{"formula": "Rb2ZrCl6", "sg": "Fm-3m", "case": "(331) surface", "xc": "ML-r2SCAN+rVV10", "filled surface states above valence top [eV]": 0.173}
{"formula": "triclinic C8H14CaI2N6O4", "sg": "P-1", "xc": "ML-r2SCAN+rVV10 shifted to the HSE06 gap", "onset of direct absorption at 10 per μm [eV]": 4.17}
{"formula": "tetragonal Pd7SnSb2", "sg": "I4/mmm", "xc": "ML-r²SCAN", "interband ε2 (0.5 eV)": 63}
{"formula": "CuGeSiP3", "sg": "Cm", "xc": "ML-r²SCAN", "vibrational free energy (100 K) [meV/atom]": 48.7}
{"formula": "rhombohedral KErS2(0001)/cubic ScPtSb(110) stack", "xc": "ML-r2SCAN+rVV10", "interface dipole [eV]": -2.38}
{"formula": "monoclinic Ag2Li3S3", "sg": "C2", "xc": "ML-r2SCAN+rVV10", "wavelength (dip in reflectance) [nm]": 597}
{"formula": "trigonal BaMgSbH", "sg": "P3m1", "xc": "ML-r²SCAN", "hole polaron binding [meV]": 35}
{"formula": "orthorhombic AgCuRhO4", "sg": "Imma", "xc": "ML-r²SCAN", "Poisson ratio": 0.408}
{"formula": "orthorhombic Li5TiN3", "sg": "Imm2", "case": "Mg_Ti", "xc": "ML-r2SCAN with HSE06 band edges", "remark": "further charges may be stable", "transition level below conduction band (0/-1) [eV]": 2.62}
{"formula": "monoclinic Ba2ErCoO5", "sg": "P21", "xc": "ML-r2SCAN+U", "distance to the next conduction band of its spin [eV]": 0.01}
{"formula": "orthorhombic MnPtZn2", "sg": "Pmmn", "xc": "ML-r²SCAN", "mean sound speed [km/s]": 2.50}
{"formula": "monoclinic Rb4H2BrAt", "sg": "P2/m", "xc": "ML-r2SCAN+rVV10 shifted to the HSE06 gap", "refractive index at long wavelengths": 1.67}